Output of a DFT surrogate for materials that may not exist:

We ran ML-r²SCAN with HSE06's shift on glassy B0.51Si0.49O0.568N0.785 (remark: a learned potential made the glass; this method failed a lab check) and found that its estimated optical band gap (Tauc) is 4.74 eV. When glassy (HfO2)0.699(Al2O3)0.123(Sc2O3)0.104(ZrO2)0.074 is calculated with ML-r²SCAN with HSE06's shift (remark: a learned potential made the glass; this method failed a lab check), the estimated optical band gap (Tauc) is 5.49 eV.